# Neural-network predictions (not calculations)

| Crystal | Space group | System | Functional | Result |
|---|---|---|---|---|
| Cr4PdInN2 | P2/m | (001) facet | ML-r²SCAN | adsorption energy of OH by r2SCAN 0.00 eV |
| Dy2TlN | P63/mmc | (10-12) facet | ML-BEEF-vdW, on RPBE's structures | adsorption energy of CO by BEEF-vdW -1.68 eV |